Machine-learning estimates for known or invented materials

* TaRh3/SiGe (100): ML-r2SCAN meta-GGA specific interfacial energy -0.25 J/m²